Surrogate-model predictions for materials that may not exist (not first-principles results)

| compound | symmetry | method | electronic permittivity |
|---|---|---|---|
| ordered MgTe0.25Se0.75 | No. 25 | ML-B3LYP | 4.44 |
| C3Cu5As5O3Cd | No. 9 | ML-r²SCAN and r²SCAN+rVV10 | 9.3 |